Estimated by a model fitted to DFT

hexagonal Hf<sub>5</sub>Al<sub>3</sub>N(0001) on a cubic Ag(111) substrate by surrogate r²SCAN+rVV10 => work of separation 2.66 J m⁻²
P63/mmc C(0001) on F-43m GaSb(110) by surrogate r²SCAN+rVV10 (remark: this method failed a lab check: work of separation) => work of separation 0.23 J m⁻²